Within ML-r²SCAN, Cs₃YB₂O₆ (space group P-3m1) is found to have a 33 component of the elastic stiffness tensor in Voigt notation of 74 GPa. Within ML-r2SCAN+rVV10, TiCrMgS₄ (space group Imma) (temperature: 300 K) is found to have a CV of 1.88 MJ/(m³ K). ZnSc₃N₂ (space group P6₃/mmc) was studied in ML-r²SCAN, where its ρ_calc equals 4.41 g cm⁻³. CuCd₁₇AlLa₂LiSr (space group R-3m) was studied in ML-r²SCAN, where its ρ_calc equals 7.47 g cm⁻³.